Machine-learning estimates (not calculations)

Ir2MnAl [P4/mmm] by ML-r2SCAN -> current spin polarisation P 7 %
Im-3m Ta(110) on Pnma Ca3SiO(110) by ML-r²SCAN+rVV10 with HSE06 band edges (remark: this method failed a lab check) -> EF − Ev at the interface 0.00 eV